Surrogate-model predictions

At the estimated HSE06 level, the O_N-O_N complex in 2H-AlN (remark: shallow levels aren't counted) shows a CBM-referenced depth of ε(+2/0) of 1.34 eV.